Crystal; Symmetry; System; Functional; Formation energy [eV]
ScTi2Rh3 intermetallic; P4/mmm, #123; neutral Sc monovacancy, Sc-rich limit; ML-DFT (r2SCAN); 2.14
Ba4B11O20Cl; Cmc21, #36; neutral O monovacancy, O-rich limit; ML-DFT (r2SCAN); 5.93
NiCa3SeO3; R3c, #161; neutral O monovacancy, O-rich limit; ML-DFT (r2SCAN); 4.92
V4Ga2N (vanadium gallium nitride); P2/c, #13; neutral vanadium monovacancy, V-rich limit; ML-DFT (r2SCAN); 1.77
HfZrC (hafnium zirconium carbide); Imma, #74; neutral C monovacancy, C-rich limit; ML-DFT (r2SCAN); 3.22
ordered Mg0.75Zn0.25Te; P1, #1; neutral Te monovacancy, Te-rich limit; ML-r2SCAN+rVV10; 3.62
ordered Sc5Al1.5In0.5Rh3; R-3, #148; neutral Sc monovacancy, Sc-rich limit; ML-DFT (r2SCAN); 1.43
Sc3Pt3Al8 intermetallic; C2/m, #12; neutral Pt monovacancy, Pt-rich limit; ML-DFT (r2SCAN); 3.63
PrBaIn4; Cmcm; neutral Pr vacancy, Pr-rich; ML-DFT (r2SCAN); 2.53
Mn3NiGa2N; Fd-3m; neutral Mn vacancy, Mn-rich; ML-DFT (r2SCAN); 0.95
K5CrTeN4O16; P-1; neutral Te vacancy, Te-rich; ML-DFT (r2SCAN); 6.06
Ga2WN4 (gallium tungsten nitride); P4122, #91; neutral N monovacancy, N-rich limit; ML-DFT (r2SCAN); 1.03